The following values are all machine-learning estimates of the named functional's results, rather than calculations or measurements. Some random noise has been added.

If you need the separation energy per unit area (after relaxation, impurity kept on the side that minimizes the energy) for orthorhombic perovskite-type LaGaO3(100) coated with Cu(111), with 6.2 atoms of F per square nanometre at the boundary (remark: not checked against measurements), ML-estimated r2SCAN gives about 1.5 J/m2.
For rock salt-type VC(001) coated with Ag(001), with S impurities at 5.2e14 cm⁻² at the boundary (remark: not checked against measurements), the film-substrate work of separation (including relaxation, with the impurity remaining on the surface where it is more stable) at the ML-estimated r2SCAN level of theory is 0.5 J/m2.
The predicted interfacial work of separation (both surfaces relaxed, impurity retained by the one that binds it more strongly) for In(101)/cubic perovskite-type SrMoO3(110) with S at a dose of 8.1e14 cm^-2 between film and substrate (remark: this method has passed no lab check, and failed one on pairs that react), using ML-estimated r²SCAN+rVV10, is 1.4 J/m2.
The short answer is that the ML-estimated r²SCAN+rVV10 relaxed interfacial work of separation for the interface between Sc(0001) and B-terminated aluminium diboride-type HfB2(0001) containing 11.8 B atoms per square nanometre (remark: this method has passed no lab check, and failed one on pairs that react) is about 4.4 J/m2.
Going by ML-estimated r2SCAN, the work of separation after relaxation for the Sb(0001)/CuAl2-type W2B(101) junction incorporating C at 0.83 monolayer coverage (remark: not checked against measurements) should be 0.9 J/m2.
The relaxed work of separation (cost per unit area of detaching the film, with the impurity on the more favourable face) obtained with ML-estimated r²SCAN+rVV10 for an interface holding C at a coverage of 0.20 ML between Ta(110) and Al2O3(11-20) (corundum type) (remark: this method failed a lab check: a work of adhesion's change between two substrates) is about 2.2 J/m2.
For a system consisting of a layer of In(101) on a substrate of β-YF3-type YF3(010) with Zr at a coverage of 1.18 ML sandwiched between them (remark: this method failed a lab check: a work of adhesion's change between two substrates), the ML-estimated r²SCAN+rVV10 interfacial work of separation (both surfaces relaxed, impurity retained by the one that binds it more strongly) is 0.9 J/m2.
Estimated relaxed work of separation (cost per unit area of detaching the film, with the impurity on the more favourable face) for fluorite-type ThO2(111) coated with Co(0001), with 6.3 atoms/nm² of B at the boundary (remark: not checked against measurements) (ML-estimated r2SCAN): about 1.9 J/m2.
For reference, the ML-estimated r2SCAN work of separation for antifluorite-type Na2O(111) covered first with F at a dose of 7.7e14 cm^-2 and then with Ir(111) (remark: not checked against measurements) is 0.9 J/m2.
For the Ce(001)/C40-type TaSi2(10-11) interface with 9.0 atoms of O per square nanometre (remark: not checked against measurements), ML-estimated r2SCAN gives the work of adhesion (energy per area to part the interface into relaxed surfaces, leaving the impurity where the energy is lower) as about 0.9 J/m2.
The ML-estimated r2SCAN work of separation after relaxation for an interface holding 4.3e14 Cl atoms per square centimetre between Sn(100) and calcium hexaboride-type YB6(111) (remark: not checked against measurements) is 0.2 J/m2.
The ML-estimated r2SCAN data give the relaxed work of separation (cost per unit area of detaching the film, with the impurity on the more favourable face) for Ru(0001) on C-terminated tungsten carbide-type WC(0001) with H at 0.38 monolayer coverage trapped beneath the film (remark: not checked against measurements) as about 3.3 J/m2.
Result for delafossite-type PtCoO2(01-12) covered first with C at an areal density of 13.8 nm^-2 and then with Ni(001) (remark: this method has passed no lab check, and failed one on pairs that react), ML-estimated r²SCAN+rVV10 level, impurity-modified work of separation: 1.1 J/m2.
